Estimates, from a fitted model

Columns: ML-estimated photoemission threshold [eV]; ML-estimated Young's modulus [GPa]; ML-estimated compression modulus [GPa]; ML-estimated thermal conductivity [W/m·K]
CoCSN 6.23 74 49 7.6
SnC4N6 7.41 28.3 21 5.5
SnH2 6.11 21.5 11 7.4
Rb2CsP 1.70 16.5 16 0.59
AgFe3IBr9 6.96 20.5 16 0.91
CsCoC3Se3N3 5.99 19.5 15 1.49
HgCuC4N4O4 7.41 21.4 20 1.78
Mg0.8Zn0.2GeAs2 5.38 74 63 4.77
CuH5C2PbIN6 6.03 26.0 21 1.28
Ta2H4CrF16 8.01 27.6 17 1.09
Ca4TiAs4 3.76 70 49 1.86
ZrS1.53Se0.47 6.74 62 38 6.0
Na2CaSe2 4.91 52 35 3.28
K3Sb2I9 5.93 15.8 13 0.337
Cd0.85SHg0.15 6.83 47.9 60 2.64
P1.99N0.01O5 10.62 69 40 4.45